Task: estimate the ML-r2SCAN+U result for Cr3Zn2VO8 (space group R-3m).
Answer: incompressibility 200 GPa